ML estimates (not calculations):

| crystal | space group | system | theory | surface energy [J/m²] |
|---|---|---|---|---|
| YMn15Au16 | Fm-3m | (111) surface | ML-r2SCAN | 1.20 |